ML-HSE06 hybrid DFT predicts that RbK2HgF6 [P4/m] has a predicted band gap of 1.72 eV. ML-r2SCAN meta-GGA predicts that the (021) surface of Ca2SiO4 [Pbca] has an ionization energy of 5.17 eV. ML-HSE06 + spin-orbit coupling gives Si0.09375Ge0.90625/AlAs0.5625P0.4375 on Si0.25Ge0.75(001) (remark: this method failed a lab check) an electron barrier from the first layer into the second of -0.31 eV. ML-r²SCAN, quasi-harmonic to first order gives Nd3Cs4 [I4/mmm] a mean linear thermal expansion at 300 K by r2SCAN of 23.9 10⁻⁶/K. ML-r2SCAN meta-GGA predicts that the (31-1) facet of ZrHf6O3 [P2_1/m] has a work function of 3.75 eV. ML-r2SCAN meta-GGA gives an amorphous SiO2/HfO2 gate stack with 75% Be–25% Rb oxide dipole layer (remark: a learned potential made the glass; this method failed a lab check; the HfO2 is largely crystalline) a threshold shift of -0.564 V. ML-r²SCAN+rVV10 gives amorphous In49Ga29Zr22 oxide (remark: a learned potential made the glass) a Young's modulus of 114 GPa. ML-r²SCAN+rVV10 gives Sr4BMn2AlO12 [R-3] a predicted band gap of 0.00 eV. ML-r²SCAN with HSE06 band edges gives InAs(110) with an IrSn2 overlayer (remark: this method failed a lab check) an electron barrier of -0.35 eV. ML-r2SCAN meta-GGA predicts that Cd in Cu at 600 K has a free energy of segregation to grain boundaries of -0.50 eV. ML-HSE06 hybrid DFT gives the point defect V_Cd in ordered BeCdTe0.5S1.5 [C2] (remark: further charges may be stable) a transition level above valence band (0/-1) of 0.78 eV. ML-HSE06 + spin-orbit coupling gives the InGaAs (25% In)/Si0.875Ge0.0625Sn0.0625 heterojunction on Si0.75Ge0.25(001) (remark: this method failed a lab check) a hole barrier from the first layer into the second of 0.29 eV. ML-r²SCAN+rVV10 predicts that Mg2Sc6Cd4Si3Te18 [P1] (temperature: 300 K) has an isotopically pure lattice thermal conductivity of 1.21 W/(m K). ML-HSE06, on the structure from r²SCAN+U predicts that CrAc4O9 [P4/n] has an electronic permittivity of 4.20. ML-RPBE predicts that the (221) facet of Pd5Al3 [Cmmm] has an adsorption energy of N by RPBE of 0.63 eV. ML-r²SCAN+rVV10 with HSE06 band edges predicts that Mn on In's site in Ag2InAlSe4 [I-4] (remark: further charges may be stable) has a transition level above valence band (0/-1) of 0.54 eV. ML-r2SCAN meta-GGA gives a crystalline Mo3WN4/Al2O3 gate stack (remark: a learned potential made the glass; this method failed a lab check) an effective work function of 4.26 eV. ML-DFT (PBEsol) predicts that the (11-1) facet of La2Po2O7 [C2/m] has an ionization energy of 5.18 eV. ML-r2SCAN meta-GGA gives the (100) facet of Be3N2 (beryllium nitride) [Ia-3d] (from the bulk band edges) an ionization energy of 4.94 eV. ML-r²SCAN+rVV10 predicts that a Pd(111) coating on Co2Si-type Ni2Si(210) (remark: this method failed a lab check) has a work of separation of 3.98 J/m². ML-r²SCAN with HSE06 band edges predicts that the point defect H_i in InTcO4 [I4_1/a] (remark: further charges may be stable) has a transition level above valence band (+1/0) of 1.08 eV. ML-r²SCAN+rVV10 with HSE06 band edges gives the W(111)/1L PdS2 contact (remark: this method failed a lab check) an electron barrier of 1.31 eV. ML-r2SCAN meta-GGA predicts that an isolated Ga impurity in La (lanthanum) [P6_3/mmc] has a heat of solution from its element of -0.91 eV. ML-r²SCAN with HSE06 band edges gives the point defect Cl_Se in ZnSe (zinc selenide) [F-43m] (remark: further charges may be stable) a transition level above valence band (0/-1) of 2.55 eV.